Q: What does ML-r2SCAN give for orthorhombic Sc₂TiSnO₆ (No. 73)?
A: The electronic dielectric constant is 5.67.

Q: What does ML-HSE06 give for triclinic CaY₂PtPbO₆ (No. 1)?
A: The electronic dielectric constant is 4.79.

Q: What does ML-HSE06 give for cubic Fr₃RhF₆ (No. 225)?
A: The electronic dielectric constant is 2.45.

Task: estimate the ML-HSE06 result for monoclinic Be₂Si₅O₅·2H₂O (No. 15).
Answer: electronic dielectric constant 2.75

Task: estimate the ML-r2SCANh result for monoclinic Ba₇Nd₁₆NiO₃₂ (No. 8).
Answer: electronic dielectric constant 3.83

Q: What does ML-r2SCAN give for triclinic Sc₃Al₂₁WO₃₉ (No. 2)?
A: The electronic dielectric constant is 3.43.

Q: What does ML-r2SCAN+U and HSE06 give for monoclinic Mn₃ZnB₂F₁₄ (No. 5)?
A: The electronic dielectric constant is 2.03.

Q: What does ML-r2SCAN and r2SCAN+rVV10 give for triclinic NaCeCuTe₃ (No. 1)?
A: The electronic dielectric constant is 10.8.